Machine-learning estimates, not calculations

Q: What does ML-predicted r2SCAN+rVV10 give for tetragonal Co2B(110) on monoclinic TaSb2(001)?
A: The work of separation is 4.15 J/m².